Surrogate-model predictions

W(110) on B-ended MoB2(0001) (rhombohedral MoB2 structure)
functional: ML-estimated r²SCAN+rVV10
remark: this method has passed no lab check, and failed one on pairs that react
work of separation: 5.23 J m⁻²

Pm-3m ZrRh3(110) on P6/mmm TiB2(0001)
functional: ML-estimated r²SCAN+rVV10
work of separation: 5.94 J m⁻²

P42/mnm MgF2(100) on Fm-3m Cs2GeF6(110)
functional: ML-estimated r²SCAN+rVV10
work of separation: 0.55 J m⁻²

HfSe₂(0001) [P3̄m1] covered by Ru(0001) [P6₃/mmc]
functional: ML-estimated r²SCAN+rVV10
remark: this method failed a lab check: work of separation
work of separation: 1.32 J m⁻²

PbBr₂(001) [Pnma] covered by Bi(0001) [R3̄m]
functional: ML-estimated r²SCAN+rVV10
remark: this method failed a lab check: work of separation
work of separation: 0.33 J m⁻²

Ta₃B₂(100) [P4/mbm] covered by Pt₂Ge(101̄0) [P6̄2m]
functional: ML-estimated r²SCAN+rVV10
work of separation: 4.36 J m⁻²

W(110) on YVO4(100) (zircon structure)
functional: ML-estimated r²SCAN+rVV10
remark: this method failed a lab check: a work of adhesion's change between two substrates
work of separation: 1.4 J m⁻²

Y(0001) bonded to YB-ended YB₂(112̄1) (aluminium diboride type)
functional: ML-estimated r²SCAN+rVV10
remark: this method has passed no lab check, and failed one on pairs that react
work of separation: 2.79 J m⁻²

Pm-3m CuAu3(111) on P-6m2 WC(11-20)
functional: ML-estimated r²SCAN+rVV10
work of separation: 3.32 J m⁻²

PtAl(110) [P2₁3] covered by Ni₃Si(110) [Pm3̄m]
functional: ML-estimated r²SCAN+rVV10
work of separation: 4.26 J m⁻²

Nb(110) [Im3̄m] covered by Re(0001) [P6₃/mmc]
functional: ML-estimated r²SCAN+rVV10
work of separation: 5.2 J m⁻²

CdSiAs₂(110) [I4̄2d] covered by CoSn(101̄0) [P6/mmm]
functional: ML-estimated r²SCAN+rVV10
remark: this method failed a lab check: work of separation
work of separation: 1.98 J m⁻²

Bi(0001) [R3̄m] covered by ScGe(001) [Cmcm]
functional: ML-estimated r²SCAN+rVV10
work of separation: 0.68 J m⁻²

Pnma IrSi(101) on R-3m KPrO2(10-14)
functional: ML-estimated r²SCAN+rVV10
remark: this method failed a lab check: work of separation
work of separation: 1.04 J m⁻²

Cmcm TaB(001) on I4/mmm Pa(110)
functional: ML-estimated r²SCAN+rVV10
work of separation: 4.2 J m⁻²

P6/mmm ScB2(10-11) on I4/mcm Hf2Si(001)
functional: ML-estimated r²SCAN+rVV10
work of separation: 4.17 J m⁻²

RhTe(101̄0) [P6₃/mmc] covered by AuZn(111) [Pm3̄m]
functional: ML-estimated r²SCAN+rVV10
work of separation: 1.5 J m⁻²

ZnSb₂O₆(100) [P4₂/mnm] covered by LaBi(100) [Fm3̄m]
functional: ML-estimated r²SCAN+rVV10
remark: this method failed a lab check: work of separation
work of separation: 1.98 J m⁻²

HfH₂(101) [I4/mmm] covered by WTe₂(001) [Pmn2₁]
functional: ML-estimated r²SCAN+rVV10
work of separation: 0.75 J m⁻²

Fm-3m InTe(100) on I4/m Ta4N5(001)
functional: ML-estimated r²SCAN+rVV10
work of separation: 1.36 J m⁻²

LaH₂(111) [Fm3̄m] covered by ThIr₅(0001) [P6/mmm]
functional: ML-estimated r²SCAN+rVV10
work of separation: 3.77 J m⁻²

HgCdTe₂(100) [P4̄m2] [zincblende (110)] covered by BeF₂(011̄1) [P3₁21]
functional: ML-estimated r²SCAN+rVV10
work of separation: 0.57 J m⁻²

V₅Si₃(100) [I4/mcm] covered by Ta(100) [Im3̄m]
functional: ML-estimated r²SCAN+rVV10
work of separation: 5.74 J m⁻²

GaSb(100) [F4̄3m] covered by MgSiAs₂(001) [I4̄2d]
functional: ML-estimated r²SCAN+rVV10
work of separation: 2.36 J m⁻²

Ir₃Si(101) [I4/mcm] covered by CoSn(202̄1) [P6/mmm]
functional: ML-estimated r²SCAN+rVV10
work of separation: 3.56 J m⁻²

Cu₂CdSnTe₄(101) [I4̄2m] covered by Cu(111) [Fm3̄m]
functional: ML-estimated r²SCAN+rVV10
remark: this method failed a lab check: work of separation
work of separation: 1.54 J m⁻²

TaGe₂(101̄1) [P6₂22] covered by Ta₂C(101̄0) [P3̄m1]
functional: ML-estimated r²SCAN+rVV10
work of separation: 4.56 J m⁻²

InS(100) [Pnnm] covered by CdTe(110) [F4̄3m]
functional: ML-estimated r²SCAN+rVV10
work of separation: 0.19 J m⁻²

Im-3m Na(110) on Fm-3m ZrB12(110)
functional: ML-estimated r²SCAN+rVV10
work of separation: 1.68 J m⁻²

Rh(001) bonded to TaN(101̄0) (tungsten carbide structure)
functional: ML-estimated r²SCAN+rVV10
remark: this method has passed no lab check, and failed one on pairs that react
work of separation: 3.19 J m⁻²

Dy₂O₂Te(101) [I4/mmm] covered by Al(100) [Fm3̄m]
functional: ML-estimated r²SCAN+rVV10
remark: this method failed a lab check: work of separation
work of separation: 1.04 J m⁻²

Hf₂Si(101) [I4/mcm] covered by CaAg(010) [Cmcm]
functional: ML-estimated r²SCAN+rVV10
work of separation: 1.75 J m⁻²